Surrogate-model predictions

According to ML-r2SCAN+rVV10, a film of LaPb<sub>3</sub> (111) on Ca (111) has a work of interfacial separation of 1.4 J/m^2.

At the ML-r2SCAN+rVV10 level, a film of ScB<sub>12</sub> (110) on RuAl (110) shows a work of interfacial separation of 4.8 J/m^2.

At the ML-r2SCAN+rVV10 level, a film of cubic ZrO<sub>2</sub> (110) on LiTa<sub>3</sub>O<sub>8</sub> (110) shows a work of interfacial separation of 2 J/m^2.

According to ML-r2SCAN+rVV10, Pt (111) on corundum-structured In<sub>2</sub>O<sub>3</sub> (01−12) (remark: this method failed a lab check: a work of adhesion's change between two substrates) has a work of separation (WoS) of 1.8 J/m^2.